Rough figures, taken from calculations and perturbed at random

approximate HSE gives the Si_Hf-W_Hf associate in baddeleyite-type HfO₂ a binding energy of the complex (isolated defects minus complex) for (Si_Hf-W_Hf)• from Si_Hf× + W_Hf• of 0.44 eV.